Estimates for ideal, clean interfaces

tetragonal titanium hydride (101)/tetragonal diiron boride (211) interface / surrogate r²SCAN+rVV10 / work of separation per unit area 3.33 J m⁻²
Pbcn Rh2S3(001) on Imma Zn2SnO4(010) [spinel (110)] / surrogate r²SCAN+rVV10 / work of separation per unit area 1.56 J m⁻²
orthorhombic copper germanium telluride (010)/monoclinic zirconium trisulfide (001) interface / surrogate r²SCAN+rVV10 (remark: this method failed a lab check: work of separation) / work of separation per unit area 0.23 J m⁻²
tetragonal TiGa3(001)/orthorhombic Pd3S(110) interface / surrogate r²SCAN+rVV10 / work of separation per unit area 3.14 J m⁻²
hexagonal niobium diboride (10-11)/orthorhombic lanthanum yttrium oxide (001) interface / surrogate r²SCAN+rVV10 (remark: this method failed a lab check: work of separation) / work of separation per unit area 1.6 J m⁻²
rhombohedral lanthanum aluminate (01-12)/cubic xenon(111) interface / surrogate r²SCAN+rVV10 / work of separation per unit area 0.24 J m⁻²
Fm-3m GeTe(100) on P63mc InN(11-20) / surrogate r²SCAN+rVV10 / work of separation per unit area 1.81 J m⁻²
CoAl(110) on B-ended MgB2(10−14) (aluminium diboride structure) / surrogate r²SCAN+rVV10 (remark: this method has passed no lab check, and failed one on pairs that react) / interface separation energy 2.52 J m⁻²
tetragonal Nb3B2(100)/hexagonal Nb3S4(10-10) interface / surrogate r²SCAN+rVV10 / work of separation per unit area 3.3 J m⁻²
P6/mmm YCu5(10-10) on Pm-3m TbHg(100) / surrogate r²SCAN+rVV10 / work of separation per unit area 2.69 J m⁻²
cubic TmAu(110)/orthorhombic AlInN2(010) [wurtzite (10-10)] interface / surrogate r²SCAN+rVV10 (remark: this method failed a lab check: work of separation) / work of separation per unit area 2.66 J m⁻²
hexagonal tungsten disulfide (0001)/tetragonal Ba2HfS4(110) interface / surrogate r²SCAN+rVV10 / work of separation per unit area 0.21 J m⁻²
hcp lutetium(10-11)/tetragonal copper zinc germanium selenide (101) interface / surrogate r²SCAN+rVV10 (remark: this method failed a lab check: work of separation) / work of separation per unit area 3.23 J m⁻²
C40 tantalum digermanide (10-10)/body-centered tetragonal indium(101) interface / surrogate r²SCAN+rVV10 / work of separation per unit area 1.87 J m⁻²
cubic titanium carbide (100)/cubic ZrRh3(100) interface / surrogate r²SCAN+rVV10 / work of separation per unit area 3.53 J m⁻²
P63mc CdS(10-10) on Pnma BaCl2(001) / surrogate r²SCAN+rVV10 / work of separation per unit area 0.44 J m⁻²
Pnnm RuP2(001) on Pbcn CaNb2O6(100) / surrogate r²SCAN+rVV10 / work of separation per unit area 1.09 J m⁻²
cubic ceria(110)/orthorhombic Ca3GeO(121) interface / surrogate r²SCAN+rVV10 / work of separation per unit area 2.23 J m⁻²
P6/mmm BaAg5(10-10) on Pm-3m VTc(111) / surrogate r²SCAN+rVV10 / work of separation per unit area 2.63 J m⁻²
Fm-3m Al(111) on P63mc KSnAs(10-10) / surrogate r²SCAN+rVV10 (remark: this method failed a lab check: work of separation) / work of separation per unit area 0.62 J m⁻²
Im-3m Ta(100) on Pna21 CdP2(100) / surrogate r²SCAN+rVV10 (remark: this method failed a lab check: work of separation) / work of separation per unit area 3.11 J m⁻²
fcc silver(111)/AlB2-type yttrium disilicide (10-11) interface / surrogate r²SCAN+rVV10 / work of separation per unit area 1.68 J m⁻²
orthorhombic Pd3Te2(021)/bcc niobium(100) interface / surrogate r²SCAN+rVV10 / work of separation per unit area 3.96 J m⁻²
cubic HoTl(100)/tetragonal yttrium disilicide (001) interface / surrogate r²SCAN+rVV10 / work of separation per unit area 2.58 J m⁻²
Pnma SrRuO3(100) on P4/nmm LaOF(100) / surrogate r²SCAN+rVV10 (remark: this method failed a lab check: work of separation) / work of separation per unit area 1.87 J m⁻²
vanadium(110)/dimolybdenum boride (101) / surrogate r²SCAN+rVV10 (remark: this method has passed no lab check, and failed one on pairs that react) / interface separation energy 5.24 J m⁻²
R-3m Bi3Se4(0001) on Pnnm CuSe2(001) / surrogate r²SCAN+rVV10 / work of separation per unit area 0.49 J m⁻²
hexagonal tungsten diboride (10-12)/anti-ThCr2Si2-type Gd2BiO2(101) interface / surrogate r²SCAN+rVV10 / work of separation per unit area 1.74 J m⁻²
hexagonal NdGa2(0001)/bcc niobium(110) interface / surrogate r²SCAN+rVV10 / work of separation per unit area 3.29 J m⁻²
Pm-3m TaIr3(110) on P-3m1 La2O2S(0001) / surrogate r²SCAN+rVV10 (remark: this method failed a lab check: work of separation) / work of separation per unit area 1.83 J m⁻²
M-LiTa3O8(010)/wolframite indium niobate (010) interface / surrogate r²SCAN+rVV10 / work of separation per unit area 1.76 J m⁻²
bcc chromium(100)/tetragonal bismuth oxyiodide (001) interface / surrogate r²SCAN+rVV10 (remark: this method failed a lab check: work of separation) / work of separation per unit area 0.47 J m⁻²